At the ML-r²SCAN+rVV10 level, monoclinic Au5Bi6 (space group C2/m) shows a R at λ = 633 nm of 74.6 %.